trigonal sodium nickel zirconium nitride Na<sub>6</sub>Ni<sub>3</sub>Zr<sub>26</sub>N<sub>39</sub> (No. 143) was studied in ML-r2SCAN meta-GGA, where its energy of formation equals -1.48 eV/atom.
trigonal strontium platinum silicide Sr<sub>4</sub>Pt<sub>7</sub>Si<sub>2</sub> (No. 157) was studied in ML-r2SCAN meta-GGA, where its energy of formation equals -0.95 eV/atom.
Within ML-HSE06 hybrid DFT, rhombohedral yttrium aluminum hydride YAlH<sub>6</sub> (No. 166) is found to have an electronic permittivity of 5.32.
Within ML-r2SCAN meta-GGA, the (221) surface of La2AgAuSi (Cmmm) is found to have a work function of 3.17 eV.
Within ML-r²SCAN+rVV10, the (100) surface of Bi2GeTe4 (Pnma) (from the bulk band edges) is found to have an ionization energy of 4.90 eV.
hexagonal hafnium titanium cobalt arsenide Hf<sub>3</sub>Ti<sub>3</sub>CoAs<sub>2</sub> (No. 189) was studied in ML-r2SCAN meta-GGA, where its bulk modulus equals 151 GPa.
rhombohedral barium tin sulfide Ba<sub>3</sub>SnS<sub>4</sub> (No. 160) was studied in ML-r2SCAN meta-GGA, where its hole mass equals 0.84 m_e.
The (112) surface of Cu8Pd9Au3 (P4/nmm) was studied in ML-DFT (PBEsol), where its surface energy equals 1.67 J/m2.
Within ML-r²SCAN with HSE06 band edges, Ca<sub>2</sub>N deposited on 6H-SiC (000-1) (remark: this method failed a lab check) is found to have an electron barrier of 2.70 eV.
Within ML-r2SCAN meta-GGA, the dilute limit of Pd doping in ω-hafnium metal is found to have a heat of solution from its element of -0.34 eV.
Within ML-r²SCAN+rVV10, Be (0001) deposited on PbF<sub>2</sub> (111) (remark: this method failed a lab check) is found to have a work of separation of 0.69 J/m².
Within ML-r²SCAN+rVV10, amorphous Ta-doped In<sub>2</sub>O<sub>3</sub> (5 cation % Ta) (remark: a learned potential made the glass) is found to have a Young's modulus of 108 GPa.
Ba5P2O2 (Ima2) was studied in ML-r²SCAN+rVV10, where its mean electron mass equals 0.47 m_e.
Au3InSn4 (P63mc) was studied in ML-r2SCAN meta-GGA, where its bulk modulus equals 72 GPa.
a monoclinic ordered Mg<sub>0.5</sub>Hg<sub>0.5</sub>Te<sub>0.75</sub>S<sub>0.25</sub>(010) slab (No. 8) was studied in ML-r²SCAN+rVV10, where its surface energy equals 0.37 J/m2.
Within ML-r²SCAN+rVV10, rhombohedral ordered K<sub>0.5</sub>Na<sub>0.5</sub>PbCl<sub>3</sub> (No. 146) is found to have a mean electron mass of 1.27 m_e.